Estimates from a network trained on simulations for real and hypothetical materials:

Formula & Symmetry & Case & Functional & Remark & Result \\
\hline
Ge3P4 & I-42m & P vacancy & ML-r2SCAN with HSE06 band edges & further charges may be stable & transition level above valence band (+1/0) 0.21 eV \\
bcc Co & - & isolated Zn impurity & ML-DFT-r2SCAN & - & heat of solution from its element 0.06 eV \\
PtSn3O8 & P2/m & - & ML-DFT-r2SCAN & - & electron effective mass 0.36 m_e \\
AlCrN3 & P21/m & - & ML-DFT-r2SCAN & - & static dielectric constant 17.9 \\
Na7Gd16TiAgRu7O48 & P2_1/c & - & ML-DFT-HSE06 & - & estimated band gap 1.91 eV \\
monolayer antimonene on ZrN(100) & - & - & ML-r2SCAN+rVV10 & - & unrelaxed work of separation 1.41 J/m² \\
C3H10I3NO3Pb & C2 & - & ML-r2SCAN+rVV10 & - & hole mass 0.62 m_e \\
RbNdTe2O8 & C2/c & - & ML-DFT-r2SCAN & - & electron effective mass 0.57 m_e \\
PtBa3 & R-3m & - & ML-DFT-r2SCAN & - & formation energy -0.54 eV/atom \\
BaHf0.25Ti0.75O3/KTa0.25Nb0.75O3 heterostructure grown on Ba0.5Ca0.5HfO3(001) & - & - & an ML model of a dielectric-dependent hybrid + spin-orbit coupling & this method failed a lab check & electron barrier from the first layer into the second -0.38 eV \\
MoSi2O7 & Cc & - & ML-r2SCAN+U & - & formation energy -2.59 eV/atom \\
ML WSe2/a-Al0.8Y0.2O1.5 interface & - & - & ML-r2SCAN with hybrid band edges & a learned potential made the glass; this method failed a lab check & electron barrier 1.67 eV \\
PtAl2/CdS(000-1) & - & - & ML-r2SCAN with HSE06 band edges & this method failed a lab check & electron barrier 0.31 eV \\
PtS2 & R-3m & substitutional Cl on the S site & ML-DFT-HSE06 & further charges may be stable & transition level above valence band (0/-1) 1.84 eV \\
Li5Sn & P6/mmm & - & ML-DFT-r2SCAN & - & bulk modulus 25.2 GPa \\
Ba5SnRh2O11 & Pnma & - & ML-DFT-HSE06 & - & estimated band gap 1.26 eV \\
HfV2Pd9 & I4/mmm & - & ML-r2SCAN+rVV10 & - & formation energy -0.48 eV/atom \\
Ba5SrO6 & C2/m & La on Sr's site & ML-DFT-HSE06 & further charges may be stable & transition level above valence band (+1/0) 3.50 eV \\
double perovskite He2CaZrF6 & - & vacancy-mediated He self-diffusion, ion charge: 2, path: the easiest & ML-HSE06 on a learned potential's paths & - & migration barrier 0.64 eV \\
BaSr3Nb4V4O24 & P3 & (11-21) facet, from the bulk band edges & ML-DFT-HSE06 & - & ionization potential 8.44 eV \\
SrZn2O3 & Immm & substitutional Pm on the Zn site & ML-r2SCAN with HSE06 band edges & further charges may be stable; 4f levels left out & transition level above valence band (+1/0) 2.97 eV \\
Tl4SiSe4 & Cc & - & ML-r2SCAN+rVV10 & - & electron effective mass 0.65 m_e \\
ScRh3/O-terminated diamond(111) & - & - & ML-DFT-r2SCAN & - & interface energy -3.71 J/m² \\
amorphous 58.8Ga2O3–16.7In2O3–24.6ZnO (mol%) & - & - & ML-DFT-r2SCAN & a learned potential made the glass & static dielectric constant 12.5 \\
Gd3VRu2Rh & R3m & - & ML-DFT-r2SCAN & - & shear modulus 32.3 GPa \\
crystalline NbW on amorphous HfSiO4 with 4.5 O/nm² between them & - & - & ML-DFT-r2SCAN & a learned potential made the glass; this method failed a lab check & effective work function 4.39 eV \\
Sr3Mg2CdZn3Sb6 & P3m1 & neutral Cd vacancy, Cd-rich conditions & ML-DFT-r2SCAN & - & formation energy 0.79 eV \\
LiNbO3(11−20) with a CuAu(101) overlayer & - & - & ML-r2SCAN+rVV10 with HSE06 band edges & - & electron barrier 0.98 eV \\
monolayer Sb2Te3 on Pd(100) & - & - & ML-r2SCAN+rVV10 & - & unrelaxed work of separation 2.36 J/m² \\
Ag2Al2TeSe3 & C2 & Se vacancy & ML-DFT-HSE06 & further charges may be stable & transition level above valence band (0/-1) 1.80 eV \\
Sc8ThO9 & I4/mmm & - & ML-DFT-PBEsol & - & bulk modulus 181 GPa \\
amorphous 60.4ZrO2–25.8La2O3–13.8PbO (mol%) & - & - & ML-r2SCAN with HSE06's shift & a learned potential made the glass; this method failed a lab check & estimated Tauc gap 4.09 eV \\